{"formula": "hafnium manganese gallium boride HfMn2Ga3B3", "sg": "P4/mmm", "xc": "ML-r2SCAN", "electron-phonon resistivity at 300 K [micro-ohm cm]": 45.5}
{"formula": "Mn4AlSnGe", "sg": "P4mm", "xc": "ML-r2SCAN", "electron-phonon resistivity at 300 K [micro-ohm cm]": 51}
{"formula": "intermetallic Ti3Tc2Zn", "sg": "P4/mmm", "xc": "ML-r2SCAN", "electron-phonon resistivity at 300 K [micro-ohm cm]": 20.8}
{"formula": "ScGe5N6", "sg": "C2/m", "xc": "ML-r2SCAN", "electron-phonon resistivity at 300 K [micro-ohm cm]": 29.3}
{"formula": "Fe3Pd4Cu", "sg": "P4/mmm", "xc": "ML-r2SCAN", "electron-phonon resistivity at 300 K [micro-ohm cm]": 4.29}
{"formula": "intermetallic BaAg", "sg": "Pnma", "xc": "ML-r2SCAN", "electron-phonon resistivity at 300 K [micro-ohm cm]": 53}
{"formula": "NiY2", "sg": "Fm-3m", "xc": "ML-r2SCAN", "electron-phonon resistivity at 300 K [micro-ohm cm]": 54}
{"formula": "intermetallic BaIr2Au2", "sg": "I4/mmm", "xc": "ML-r2SCAN", "electron-phonon resistivity at 300 K [micro-ohm cm]": 34.2}
{"formula": "plutonium hafnium oxide PuHfO", "sg": "P4_2/mnm", "xc": "ML-r2SCAN", "electron-phonon resistivity at 300 K [micro-ohm cm]": 76}
{"formula": "Sc2SiBSe", "sg": "P-6m2", "xc": "ML-r2SCAN", "electron-phonon resistivity at 300 K [micro-ohm cm]": 21.2}
{"formula": "DyY2Sr14", "sg": "F-43m", "xc": "ML-r2SCAN", "electron-phonon resistivity at 300 K [micro-ohm cm]": 62}
{"formula": "nickel gallium boride Ni5GaB", "sg": "P4/mmm", "xc": "ML-r2SCAN", "electron-phonon resistivity at 300 K [micro-ohm cm]": 17.4}
{"formula": "La4Lu2TiBi9W2", "sg": "P2", "xc": "ML-r2SCAN", "electron-phonon resistivity at 300 K [micro-ohm cm]": 62}
{"formula": "intermetallic AgPtZn2", "sg": "Fm-3m", "xc": "ML-PBEsol with spin–orbit coupling", "electron-phonon resistivity at 300 K [micro-ohm cm]": 7.1}
{"formula": "NiCo4In5Cd8Ac4", "sg": "P4/mmm", "xc": "ML-r2SCAN", "electron-phonon resistivity at 300 K [micro-ohm cm]": 58}
{"formula": "IrCuAl2", "sg": "Fm-3m", "xc": "ML-r2SCAN", "electron-phonon resistivity at 300 K [micro-ohm cm]": 11.2}
{"formula": "vanadium copper nickel germanide V3Cu2Ni2Ge3", "sg": "Im-3m", "xc": "ML-PBEsol", "electron-phonon resistivity at 300 K [micro-ohm cm]": 113}
{"formula": "CuGa", "sg": "C2/m", "xc": "ML-r2SCAN", "electron-phonon resistivity at 300 K [micro-ohm cm]": 7.0}
{"formula": "La5Si2Bi", "sg": "Imm2", "xc": "ML-PBEsol with spin–orbit coupling", "electron-phonon resistivity at 300 K [micro-ohm cm]": 212}
{"formula": "SrMoO3", "sg": "Pm-3m", "xc": "ML-PBEsol", "electron-phonon resistivity at 300 K [micro-ohm cm]": 16.2}
{"formula": "Fe8Al12Sc5Ca3As2", "sg": "R-3m", "xc": "ML-r2SCAN", "electron-phonon resistivity at 300 K [micro-ohm cm]": 75}
{"formula": "lanthanum nickel aluminum germanide La3NiAl3Ge2", "sg": "P-62m", "xc": "ML-r2SCAN", "electron-phonon resistivity at 300 K [micro-ohm cm]": 93}
{"formula": "AgCdBe17Ti2Tm", "sg": "P6_3mc", "xc": "ML-r2SCAN", "electron-phonon resistivity at 300 K [micro-ohm cm]": 27.7}
{"formula": "cobalt palladium oxide CoPd3O4", "sg": "P2/m", "xc": "ML-r2SCAN", "electron-phonon resistivity at 300 K [micro-ohm cm]": 10.8}
{"formula": "Hf7Mn3Al9PPt", "sg": "P4/mmm", "xc": "ML-PBEsol with spin–orbit coupling", "electron-phonon resistivity at 300 K [micro-ohm cm]": 71}
{"formula": "intermetallic Rh2V9", "sg": "Pc", "xc": "ML-PBEsol", "electron-phonon resistivity at 300 K [micro-ohm cm]": 48}
{"formula": "zirconium niobium hydride Zr2NbH6", "sg": "Immm", "xc": "ML-PBEsol", "electron-phonon resistivity at 300 K [micro-ohm cm]": 23.6}
{"formula": "V3Ti10B2N11", "sg": "P2_1/m", "xc": "ML-r2SCAN", "electron-phonon resistivity at 300 K [micro-ohm cm]": 54}
{"formula": "intermetallic TiCo4Zn", "sg": "F-43m", "xc": "ML-r2SCAN", "electron-phonon resistivity at 300 K [micro-ohm cm]": 38.9}
{"formula": "La3Ir4Au4", "sg": "I-43m", "xc": "ML-PBEsol with spin–orbit coupling", "electron-phonon resistivity at 300 K [micro-ohm cm]": 142}
{"formula": "intermetallic Dy3GaMn4", "sg": "P-6", "xc": "ML-r2SCAN", "electron-phonon resistivity at 300 K [micro-ohm cm]": 145}
{"formula": "HfPt2Al2", "sg": "P4/nmm", "xc": "ML-r2SCAN", "electron-phonon resistivity at 300 K [micro-ohm cm]": 39.2}